Surrogate-model predictions

formula; space group; case; functional; remark; result
ZrO2; P42/nmc; Mn migration by the interstitial mechanism, tetragonal, charge +2; ML-estimated r2SCAN; -; migration barrier 2.12 eV
sapphire (Al2O3); -; F_i–Mg_Al pair; ML-HSE06; -; Eb (Mg_Al⁻¹ + F_i⁺¹ -> (Mg_Al-F_i)⁰, > 0 is attractive) 1.04 eV
m-HfO2; -; P_O–F_O pair; ML-predicted HSE06; -; Eb (Fermi level at the conduction band minimum, > 0 is attractive) 0.52 eV
3C-SiC; F-43m, No. 216; indium diffusing interstitially, q=+1; ML-estimated r2SCAN; -; migration barrier 2.2 eV
diamond cubic Si; Fd-3m; interstitial Cu next to interstitial N; surrogate HSE06; shallow levels aren't counted; ε(0/+1) − Ev 0.14 eV
ordered Hf0.5Zr0.5O2; Pc, No. 7; Sc_Zr–F_O pair, ordered alloy structure; ML-predicted HSE06; shallow levels aren't counted; ε(−2/0) − Ev 5.44 eV
zinc-blende BAs; F-43m, No. 216; diffusion of the Hf_B-V_B complex, q=+1; ML-r2SCAN; -; migration barrier 4.17 eV
quartz (SiO2); P3221, No. 154; V_O–Cu_Si pair; estimated HSE06; -; Eb (Cu_Si⁻¹ + V_O⁺² -> (Cu_Si-V_O)⁺¹, > 0 is attractive) 4.54 eV
β-Ga2O3; -; Co_i–P_O pair; ML-predicted HSE06; -; Eb (P_O⁺³ + Co_i⁺² -> (P_O-Co_i)⁺⁵, > 0 is attractive) -1.33 eV
bixbyite In2O3; Ia-3; Ta on In's site next to interstitial C; ML-estimated HSE06; -; Eb (Ta_In⁺² + C_i⁺² -> (Ta_In-C_i)⁺⁴, > 0 is attractive) -1.21 eV
α-quartz GeO2; -; Ta_Ge–Sc_Ge pair; ML-predicted HSE06; shallow levels aren't counted; ε(+1/+2) − Ev 0.4 eV
GaAs; -; nickel diffusing interstitially, q=+2; ML-r2SCAN; -; migration barrier 0.59 eV